Estimated by a model fitted to DFT

At the surrogate HSE06 level, the O_N-C_i complex in wurtzite GaN shows a binding energy (positive if they attract) (between neutral defects) of 1.45 eV.
At the ML-predicted r2SCAN level, the Ta interstitial, q = +5 in rhombohedral LaAlO3 shows a migration barrier of 3.6 eV.
At the ML-r2SCAN level, vacancy-assisted Br on Si sites (with V_Si) in TiSi2 (C54) shows a kinetic barrier to long-range diffusion of 1.08 eV.
According to surrogate r2SCAN, the 0 state of the Bi interstitial in wurtzite AlN has a long-range migration barrier of 1.23 eV.